Output of a DFT surrogate for materials that may not exist

HfN6Ta4W (space group P3, No. 143) by ML-HSE06 hybrid DFT → predicted band-gap energy 0.00 eV
Co2MnO6 (space group P-1) by ML-HSE06 hybrid DFT → predicted band-gap energy 2.58 eV